ML-r2SCAN meta-GGA gives Ag alloyed with Mn (T = 800 K) a free energy of segregation to grain boundaries of -0.01 eV. an ML model of an optimally tuned hybrid with spin-orbit coupling predicts that WScO4 [P-1] has a predicted band gap of 2.10 eV. ML-r2SCAN+rVV10 with HSE06 band edges gives the Bi(01-12)/monolayer InSe contact (remark: this method failed a lab check) an electron barrier of 0.22 eV. ML-r2SCAN meta-GGA predicts that crystalline WMoC2 on amorphous ZrO2 (remark: a learned potential made the glass; this method failed a lab check) has an effective work function of 4.20 eV. ML-r2SCAN+rVV10 predicts that melt-quenched amorphous Ge27Si29Te44 (remark: a learned potential made the glass) has a density of 4.66 g/cm³. ML-r2SCAN meta-GGA gives Mg3ZrCu8 [P3m1] a plasma frequency of 3.77 eV. ML-r2SCAN meta-GGA gives Pt5CaGe2 [Immm] a bulk modulus of 162 GPa. ML-HSE06 hybrid DFT gives VK2Te9 [Pc] a predicted band gap of 1.01 eV. ML-r2SCAN meta-GGA predicts that the YIr2/InP(001) interface has an interface energy of 0.11 J/m². ML-r2SCAN+rVV10 predicts that Re7CuGaAl16Sc7 [Fm-3m] has a shear modulus of 79 GPa. ML-r2SCAN meta-GGA gives amorphous Y44Al33B23 oxide (remark: a learned potential made the glass) a static dielectric constant of 12.0. ML-r2SCAN meta-GGA predicts that FeTi16Ge3O40 [P1] has a formation energy of -2.99 eV per atom. ML-r2SCAN+rVV10 predicts that the AuAl2(111)/monolayer SnO contact has a unrelaxed work of separation of 0.81 J/m². ML-r2SCAN meta-GGA predicts that SbZr on amorphous Al2O3 (remark: a learned potential made the glass) has a unrelaxed work of separation of 0.89 J/m². an ML model of a dielectric-dependent hybrid + spin-orbit coupling predicts that the SrZrxSn1−xO3 (x = 0.5)/YScxIn1−xO3 (x = 0.5) interface on KNbO3(001) (remark: this method failed a lab check) has a hole barrier from the first layer into the second of -0.66 eV. ML-DD-r2SCANH with spin-orbit coupling gives SnAl3ZnP5 [P1] a predicted band gap of 2.34 eV. ML-r2SCAN+rVV10 gives amorphous Zn65Si35 oxide (remark: a learned potential made the glass) a formation energy of -2.19 eV/atom. ML-HSE06 hybrid DFT gives a tin substitutional on gallium in Ga2Zn3CdAg2S8 [P1] (remark: further charges may be stable) a transition level above valence band (+1/0) of 2.13 eV. ML-r2SCAN+rVV10 gives In2ScN3 [Cm] a bulk modulus of 144 GPa. ML-HSE06 hybrid DFT gives N on Ge's site in Ba2MgGe2O7 [P-421m] (remark: further charges may be stable) a transition level above valence band (0/-1) of 3.54 eV. ML-r2SCAN+rVV10 predicts that C2H3Bi3TeS [P-1] has a formation energy of -0.12 eV per atom. ML-HSE06 hybrid DFT predicts that the (01-12) surface of ZnPdF6 [R-3] (from the bulk band edges) has an ionization energy of 11.04 eV. ML-RPBE predicts that the (152) surface of Co2La6C [C2/m] has an adsorption energy of CO by RPBE of -1.95 eV. ML-r2SCAN+rVV10 with HSE06 band edges predicts that monolayer GaTe on AuAl2(111) (remark: this method failed a lab check) has an electron barrier of 0.56 eV. ML-HSE06 + spin-orbit coupling gives the ZnSe1−xTex (x = 0.6875)/InxAl1−xAs (x = 0.75) interface on InP(001) (remark: this method failed a lab check) an electron barrier from the first layer into the second of -0.85 eV. ML-r2SCAN meta-GGA gives the (2-1-14) surface of IrPtAgO6 [P-31c] a surface energy of 0.88 J/m². ML-HSE06 hybrid DFT gives the (22-1) surface of MoTiZnBi2O9 [C2] (from the bulk band edges) an ionization energy of 7.76 eV. ML-r2SCAN meta-GGA gives paired Cu-on-Ga and Ga-on-Cu antisites in CuGaOTe [P4/nmm] (charge: 0) an energy to exchange two nearby atoms of 0.97 eV. ML-RPBE gives the (010) surface of V8SnCo9P6 [Cm] an adsorption energy of C by RPBE of 1.35 eV. ML-r2SCAN+rVV10 with HSE06 band edges gives Ga2O3(100) [C2/m] with a CdAs2(110) [I4122] overlayer a valence offset (film less substrate) of 3.51 eV. an ML model of the study of a defect (r2SCAN, against HSE06's band edges) gives a magnesium substitutional on gallium in GaCa3Na3P4 [P63mc] (remark: further charges may be stable) a defect's formation energy in mid-gap, under the growth that favours it of 0.28 eV. ML-r2SCAN+rVV10 predicts that bilayer CrPS4 (remark: this method failed a lab check) has a work of separation of 0.254 J/m².